Pd (111)/LaPO4 (001) (monazite structure) by ML-r2SCAN+rVV10 with HSE06 band edges → n-SBH 4.0 eV
Cmce LaOS(201) on P4mm BaTiO3(100), fit 3 by ML-r2SCAN+rVV10 with HSE06 band edges → valence-band offset (LaOS minus BaTiO3) 2.4 eV
monoclinic samarium metaborate in P21/c, #14 by ML-DFT (r2SCAN) → clamped-ion permittivity ε∞ computed with the r2SCAN functional 3.3
orthorhombic C2H8I3NSn in Pna21, #33, (100) surface plane, from the bulk band edges by ML-DFT (r2SCAN) → VBM depth below vacuum 5.6 eV
rhombohedral Na2O6TeZr in R3, #146, F substituting for O, defect formation energy minimized over growth conditions by ML-r2SCAN+rVV10 with HSE06 band edges (remark: further charges may be stable) → defect formation energy E^f for a mid-gap Fermi level 0.4 eV
B2 thorium mononitride by ML-DFT (r2SCAN) → compression modulus 173 GPa
cubic GaRhRuTi in F-43m, #216 by ML-DFT (r2SCAN) (remark: without LO-TO splitting) → highest optical phonon frequency at Γ 250 1/cm
trigonal titanium dioxide in P3221, #154, Mn substituting for Ti by ML-hybrid DFT (HSE06) (remark: further charges may be stable) → (0/+1) CTL above the VBM 1.2 eV
cubic AlP (100)/cubic IrP3 (100) interface by ML-r2SCAN+rVV10 (remark: this method failed a lab check) → work of separation 2.3 J/m²
Zr3Rh deposited on a-Al2O3 by ML-DFT (r2SCAN) (remark: a learned potential made the glass; this method failed a lab check) → effective work function of the metal on the dielectric 3.7 eV
hexagonal Li2Na3P5Zn5 in P63/mmc, #194 by ML-DFT (PBEsol) → compression modulus 54 GPa
orthorhombic AuCsCuNbTe4 in Pna21, #33, (100) surface plane by ML-r2SCAN+rVV10 → VBM depth below vacuum 4.2 eV
tetragonal As2CuLa in I4/mmm, #139 by ML-r2SCAN+rVV10 → heat of formation -1.0 eV/atom
ZnNi deposited on a-ZrO2 by ML-DFT (r2SCAN) (remark: a learned potential made the glass; this method failed a lab check) → effective work function of the metal on the dielectric 4.0 eV
cubic F6K2MgNi in Fm-3m, #225 by ML-r2SCAN+U+rVV10 and HSE06 → static εr 5.8
monoclinic Ca2Cs3PaS6 in C2/m, #12 by ML-hybrid DFT (HSE06) → predicted E_gap 3.4 eV
Ca2RhAu8 in P4/mmm, (100) surface by ML-DFT (r2SCAN) → surface energy σ 1.0 J/m²
Ge9Te6Se19S2 in Immm by ML-r2SCAN+rVV10 → compression modulus 30 GPa
trigonal Au2C3Hf6 in P-3m1, #164 by ML-DFT (r2SCAN) → predicted E_gap 0.0 eV
orthorhombic zinc orthostannate in Cmmm, #65, Sb substituting for Sn by ML-DD-RSH-CAM (remark: further charges may be stable) → (0/+1) CTL above the VBM 3.8 eV
amorphous Ti43Se41Ta16 oxide by ML-DFT (r2SCAN) (remark: a learned potential made the glass) → ΔEf -2.3 eV/atom
cubic Ga3H12Y in Fm-3c, #226 by ML-hybrid DFT (HSE06) → electronic contribution to the dielectric constant 3.3
BaSeO3 in R3c, temperature: 300 by ML-DFT (r2SCAN) → directionally averaged lattice thermal conductivity κl at room temperature for a monoisotopic composition (Peierls–Boltzmann equation, r2SCAN) 1.3 W m⁻¹ K⁻¹
tetragonal thallium perrhenate in I41/amd, #141 by ML-DFT (r2SCAN) → electron effective mass 2.0 m_e
tetragonal As2Ga4GeSe in I-42m, #121 by ML-r2SCAN+rVV10 → directionally averaged lattice thermal conductivity κl at room temperature for a monoisotopic composition (Peierls–Boltzmann equation, r2SCAN) 16 W m⁻¹ K⁻¹
IrRh4Zn in Cmmm by ML-DFT (r2SCAN) → compression modulus 261 GPa
rhombohedral Ir3La8PtTe4 in R-3m, #166 by ML-r2SCAN+rVV10 → heat of formation -1.4 eV/atom
rhombohedral Cs4FeMgMoS7 in R3c, #161 by ML-r2SCAN and r2SCAN+rVV10 → static εr 7
amorphous As-Ge-Se (30 at.% Ge and 29 at.% Se, balance As) by ML-r2SCAN+rVV10 (remark: a learned potential made the glass) → Young modulus 31 GPa
rhombohedral B2O6RaSn in R-3, #148, neutral O-site vacancy, O-rich chemical potentials by ML-DFT (r2SCAN) → formation energy E_f 5.3 eV
SrCr2N2O7 in P42/mbc, C on O's site by ML-r2SCAN with HSE06 band edges (remark: further charges may be stable) → (-1/0) CTL above the VBM 2.5 eV
P63/mmc WSe2(0001) on Fm-3m KCl(110) by ML-r2SCAN+rVV10 (remark: this method failed a lab check) → work of separation 0.2 J/m²